Machine-learning estimates, not calculations

cubic ZrO₂(111) covered by tetragonal Ni₂B(110) / ML-predicted r²SCAN+rVV10 (remark: this method failed a lab check: work of separation) / work of separation: 1.7 J/m²
rock-salt KH(100) covered by kesterite Cu₂ZnSnS₄(100) / ML-predicted r²SCAN+rVV10 / work of separation: 0.5 J/m²
orthorhombic Nb₂C(100) covered by bcc W(100) / ML-predicted r²SCAN+rVV10 / work of separation: 5.9 J/m²
cubic Na₂Se(111) covered by tetragonal Co₂B(110) / ML-predicted r²SCAN+rVV10 (remark: this method failed a lab check: work of separation) / work of separation: 0.9 J/m²
tetragonal Nb₄O₅(101) covered by hexagonal NiSb(0001) / ML-predicted r²SCAN+rVV10 / work of separation: 2.6 J/m²
hexagonal ZnS(0001)A covered by cubic Si(111) / ML-predicted r²SCAN+rVV10 / work of separation: 1.5 J/m²
chalcopyrite CuAlTe₂(110) covered by orthorhombic ScGe(010) / ML-predicted r²SCAN+rVV10 (remark: this method failed a lab check: work of separation) / work of separation: 1 J/m²
hexagonal NbAu₂(112̄0) covered by hexagonal LaZn₅(101̄0) / ML-predicted r²SCAN+rVV10 / work of separation: 3.1 J/m²